A fitted model's guesses (not simulated directly).

Q: What does ML-r2SCAN+rVV10 and r2SCAN give for hexagonal Ba₃Sb₂As (space group #189)?
A: The Fröhlich polaron constant α of conduction electrons is 0.68.

Q: What does ML-DFT-r2SCAN give for Ba2GeB4PdO12 (space group P21)?
A: The Fröhlich polaron constant α of conduction electrons is 7.2.

Q: What does ML-r2SCAN+rVV10 and r2SCAN give for KAgS (space group Pnma)?
A: The Fröhlich polaron constant α of conduction electrons is 2.07.

Q: What does ML-DFT-r2SCAN give for cubic ZnGaO(PO₄) (space group #216)?
A: The Fröhlich polaron constant α of conduction electrons is 2.43.

Task: estimate the ML-DFT-r2SCAN result for trigonal CaHfTeSe₆ (space group #163).
Answer: Fröhlich polaron constant α of conduction electrons 1.16

Task: estimate the ML-r2SCAN+rVV10 and r2SCAN result for orthorhombic SrScAgSe₃ (space group #63).
Answer: Fröhlich polaron constant α of conduction electrons 1.97

Q: What does ML-DFT-r2SCAN give for orthorhombic BaSr₃La₂Ta₂N₈ (space group #31)?
A: The Fröhlich polaron constant α of conduction electrons is 2.02.

Q: What does ML-DFT-r2SCAN give for orthorhombic LuAl₃O₆ (space group #29)?
A: The Fröhlich polaron constant α of conduction electrons is 1.96.

Q: What does ML-r2SCAN+rVV10 and r2SCAN give for Zn2TeSe (space group P-4m2)?
A: The Fröhlich polaron constant α of conduction electrons is 0.305.

Task: estimate the ML-r2SCAN+rVV10 and r2SCAN result for orthorhombic La₂Te₂S (space group #62).
Answer: Fröhlich polaron constant α of conduction electrons 1.10

Task: estimate the ML-r2SCAN+rVV10 and r2SCAN result for Sr4Ca2MgHg2P6 (space group Pc).
Answer: Fröhlich polaron constant α of conduction electrons 0.69

Q: What does ML-DFT-r2SCAN give for orthorhombic KVFe₃PO₉ (space group #19)?
A: The Fröhlich polaron constant α of conduction electrons is 7.5.

Task: estimate the ML-DFT-r2SCAN result for orthorhombic Rb₄Ag₂BiSb (space group #38).
Answer: Fröhlich polaron constant α of conduction electrons 1.23

Task: estimate the ML-r2SCAN+U result for trigonal YCoMoO₆ (space group #149).
Answer: Fröhlich polaron constant α of conduction electrons 3.42

Q: What does ML-r2SCAN+rVV10 and r2SCAN give for monoclinic K₂Sr₅As₃P₈ (space group #4)?
A: The Fröhlich polaron constant α of conduction electrons is 1.52.

Q: What does ML-DFT-r2SCAN give for rhombohedral Cr₆MoO₁₂ (space group #148)?
A: The Fröhlich polaron constant α of conduction electrons is 2.30.

Task: estimate the ML-r2SCAN+rVV10 and r2SCAN result for WSbOF9 (space group P21/c).
Answer: Fröhlich polaron constant α of conduction electrons 14.2

Task: estimate the ML-DFT-r2SCAN result for monoclinic SrBiO₃.
Answer: Fröhlich polaron constant α of conduction electrons 1.17

Task: estimate the ML-r2SCAN+rVV10 and r2SCAN result for SrBi2Se4 (space group R-3m).
Answer: Fröhlich polaron constant α of conduction electrons 0.89

Q: What does ML-DFT-r2SCAN give for ZnAlO(PO4) (space group P21/c)?
A: The Fröhlich polaron constant α of conduction electrons is 2.32.

Q: What does ML-DFT-r2SCAN give for monoclinic CaVO₂(PO₄) (space group #14)?
A: The Fröhlich polaron constant α of conduction electrons is 9.6.

Task: estimate the ML-DFT-r2SCAN result for BSbO4 (space group P2/c).
Answer: Fröhlich polaron constant α of conduction electrons 1.43

Task: estimate the ML-r2SCAN+rVV10 and r2SCAN result for CoFe2Se2S (space group Pmmn).
Answer: Fröhlich polaron constant α of conduction electrons 0.47

Q: What does ML-r2SCAN+rVV10 and r2SCAN give for Ag3NbTe2S2 (space group C2)?
A: The Fröhlich polaron constant α of conduction electrons is 0.343.